Q: What does ML-r2SCAN+rVV10 give for Cs2TlRhBr6 [Fm-3m]?
A: The effective mass of a hole (m*_h) is 1.52 mₑ.